Estimates for ideal, clean interfaces

We ran estimated r2SCAN+rVV10 on β-Co (100) on top of hexagonal CuS (0001) and found that its work of interfacial separation is 3.3 J m-2.
When cubic Laves phase MgCu₂ (100) on top of rhombohedral RbLuO₂ (10-14) is calculated with estimated r2SCAN+rVV10 (remark: this method failed a lab check: work of separation), the work of interfacial separation is 0.8 J m-2.
We ran estimated r2SCAN+rVV10 on tetragonal FePd (001) on top of cubic BaO (100) (remark: this method failed a lab check: work of separation) and found that its work of interfacial separation is 2 J m-2.
We ran estimated r2SCAN+rVV10 on Fm-3m Ag(100) on I4/mmm Ca4As2O(101) (remark: this method failed a lab check: work of separation) and found that its work of interfacial separation is 1.2 J m-2.
We ran estimated r2SCAN+rVV10 on face-centered cubic Ag (110) on top of fluorite-type DyH₂ (111) and found that its work of interfacial separation is 1.7 J m-2.
We ran estimated r2SCAN+rVV10 on CrSi2-type TaGe₂ (0001) on top of cubic Sc₃InN (110) and found that its work of interfacial separation is 2.3 J m-2.
When Fm-3m TaN(100) on Pnma Pd3B(110) is calculated with estimated r2SCAN+rVV10, the work of interfacial separation is 2.8 J m-2.
We ran estimated r2SCAN+rVV10 on monoclinic ZnSiO₃ (110) on top of hexagonal MoTe₂ (0001) and found that its work of interfacial separation is 0.4 J m-2.
We ran estimated r2SCAN+rVV10 on orthorhombic ScGe₂ (010) on top of monoclinic Ir₄Si₅ (001) and found that its work of interfacial separation is 2.9 J m-2.
We ran estimated r2SCAN+rVV10 on Fm-3m LaS(100) on Pm-3m PrB6(111) and found that its work of interfacial separation is 1.2 J m-2.
When P42/mnm MoO2(100) on I4/mcm Mo5Si3(110) is calculated with estimated r2SCAN+rVV10, the work of interfacial separation is 2.7 J m-2.
We ran estimated r2SCAN+rVV10 on a Pt (001) coating on Ti-terminated Ti₃SiC₂ (0001) (remark: this method has passed no lab check, and failed one on pairs that react) and found that its work of separation (WoS) is 6.8 J m-2.
We ran estimated r2SCAN+rVV10 on Fm-3m LaTe(100) on P63/mmc GaS(0001) (remark: this method failed a lab check: work of separation) and found that its work of interfacial separation is 0.5 J m-2.
We ran estimated r2SCAN+rVV10 on a Sr (001) coating on ZnTiO₃ (10−14) (remark: this method failed a lab check: a work of adhesion's change between two substrates) and found that its work of separation (WoS) is 1.5 J m-2.
We ran estimated r2SCAN+rVV10 on a La (001) coating on ε-TaN-structured TaN (11−20) (remark: this method has passed no lab check, and failed one on pairs that react) and found that its work of separation (WoS) is 2.6 J m-2.
When rhombohedral RbHoS₂ (11-20) on top of trigonal CaO₂H₂ (0001) is calculated with estimated r2SCAN+rVV10, the work of interfacial separation is 0.5 J m-2.
We ran estimated r2SCAN+rVV10 on hexagonal NbN (10-10) on top of cubic TmAu (111) and found that its work of interfacial separation is 2.5 J m-2.
When trigonal SrMg₂As₂ (0001) on top of rhombohedral RbNdO₂ (0001) is calculated with estimated r2SCAN+rVV10, the work of interfacial separation is 0.3 J m-2.
We ran estimated r2SCAN+rVV10 on hexagonal Nb₂GaC (0001) on top of cubic FeS₂ (100) (remark: this method failed a lab check: work of separation) and found that its work of interfacial separation is 3.1 J m-2.
We ran estimated r2SCAN+rVV10 on Fm-3m ZrN(100) on Fm-3m PtIn2(111) and found that its work of interfacial separation is 1.4 J m-2.
We ran estimated r2SCAN+rVV10 on P4/nmm ZrSiSe(001) on I4/mmm In(001) and found that its work of interfacial separation is 0.5 J m-2.
We ran estimated r2SCAN+rVV10 on cubic LaRu₂ (100) on top of cubic TiN (100) and found that its work of interfacial separation is 2.3 J m-2.
When Fm-3m Cs2TeBr6(100) on I-4 ZnGa2Se4(100) is calculated with estimated r2SCAN+rVV10, the work of interfacial separation is 0.2 J m-2.
We ran estimated r2SCAN+rVV10 on an Au (111) coating on RuSi (110) (remark: this method has passed no lab check, and failed one on pairs that react) and found that its work of separation (WoS) is 2.4 J m-2.
We ran estimated r2SCAN+rVV10 on cubic Fe₃O₄ (110) on top of rhombohedral TlBiS₂ (10-14) (remark: this method failed a lab check: work of separation) and found that its work of interfacial separation is 1 J m-2.
When hexagonal Zr₅Al₃C (0001) on top of rhombohedral MoS₂ (0001) is calculated with estimated r2SCAN+rVV10 (remark: this method failed a lab check: work of separation), the work of interfacial separation is 1.4 J m-2.
When Cmcm DyCl3(001) on P-3m1 SrZn2P2(0001) is calculated with estimated r2SCAN+rVV10, the work of interfacial separation is 0.3 J m-2.
We ran estimated r2SCAN+rVV10 on hexagonal Ru (0001) on top of rhombohedral HgIn (10-14) and found that its work of interfacial separation is 2.6 J m-2.
When a Tl (0001) coating on OsB₂ (210) is calculated with estimated r2SCAN+rVV10 (remark: this method has passed no lab check, and failed one on pairs that react), the work of separation (WoS) is 1.6 J m-2.
We ran estimated r2SCAN+rVV10 on rhombohedral CaCO₃ (10-14) on top of orthorhombic Sr₂Ge (010) and found that its work of interfacial separation is 0.9 J m-2.
When hexagonal Tc (10-11) on top of cubic CoSi (110) is calculated with estimated r2SCAN+rVV10, the work of interfacial separation is 4.4 J m-2.
We ran estimated r2SCAN+rVV10 on R-3m SrSn2As2(0001) on P42/nmc ZrO2(101) (remark: this method failed a lab check: work of separation) and found that its work of interfacial separation is 0.4 J m-2.